Values estimated by a neural network for materials that may not exist

Crystal & Functional & Remark & Electron barrier from the first layer into the second [eV] \\
\hline
interface of β-AlGaO3 with β-Al1.5Ga0.5O3 on a (−201) β-In0.25Ga1.75O3 substrate & an ML model of a dielectric-dependent hybrid+SOC & this method failed a lab check & 0.37 \\
β-Al0.75Ga1.25O3/β-Al0.75In0.5Ga0.75O3 on β-Ga2O3(001) & an ML model of a dielectric-dependent hybrid+SOC & this method failed a lab check & -0.57 \\
CaZrO3/PbZrO3 on BiScO3(001) & an ML model of a dielectric-dependent hybrid+SOC & this method failed a lab check & -1.52 \\
Sr0.5Pb0.5Hf0.25Ti0.75O3/CaHfO3 on PrLuO3(001) & an ML model of a dielectric-dependent hybrid+SOC & this method failed a lab check & 2.63 \\
SrZr0.75Ge0.25O3/La0.5Y0.5ScO3 on PbSn0.5Ti0.5O3(001) & an ML model of a dielectric-dependent hybrid+SOC & this method failed a lab check & 0.64 \\
interface of β-Al1.25Ga0.75O3 with β-Al0.5Ga1.5O3 on a (001) β-In0.25Ga1.75O3 substrate & an ML model of a dielectric-dependent hybrid+SOC & this method failed a lab check & -0.70 \\
KTaO3/PbZrO3 on SrSnO3(001) & an ML model of a dielectric-dependent hybrid+SOC & this method failed a lab check & 0.60 \\
β-Al1.25Ga0.75O3/β-Al1.5In0.25Ga0.25O3 on β-Al0.25Ga1.75O3(010) & an ML model of a dielectric-dependent hybrid+SOC & this method failed a lab check & -0.36 \\
CaGeO3/LaAl0.25Sc0.75O3 on SrTiO3(001) & an ML model of a dielectric-dependent hybrid+SOC & this method failed a lab check & 2.83 \\
interface of β-Al0.5In0.25Ga1.25O3 with β-AlIn0.25Ga0.75O3 on a (−201) β-In0.25Ga1.75O3 substrate & an ML model of a dielectric-dependent hybrid+SOC & this method failed a lab check & 0.34 \\
interface of β-Al1.25In0.25Ga0.5O3 with β-Al0.5In0.25Ga1.25O3 on a (001) β-Al0.75Ga1.25O3 substrate & an ML model of a dielectric-dependent hybrid+SOC & this method failed a lab check & -0.49 \\
interface of β-Al0.75Ga1.25O3 with β-Al0.75In0.5Ga0.75O3 on a (001) β-Al0.25Ga1.75O3 substrate & an ML model of a dielectric-dependent hybrid+SOC & this method failed a lab check & -0.61 \\
interface of β-In0.25Ga1.75O3 with β-AlGaO3 on a (010) β-Al0.5In0.5GaO3 substrate & an ML model of a dielectric-dependent hybrid+SOC & this method failed a lab check & 1.17 \\
interface of LaScO3 with BaSnO3 on a (001) Ba0.5Pb0.5TiO3 substrate & an ML model of a dielectric-dependent hybrid+SOC & this method failed a lab check & -3.35 \\
interface of Ba0.5Pb0.5ZrO3 with AgNbO3 on a (001) PrScO3 substrate & an ML model of a dielectric-dependent hybrid+SOC & this method failed a lab check & -1.73 \\
interface of β-Al0.25In0.5Ga1.25O3 with β-Ga2O3 on a (−201) β-Ga2O3 substrate & an ML model of a dielectric-dependent hybrid+SOC & this method failed a lab check & 0.04 \\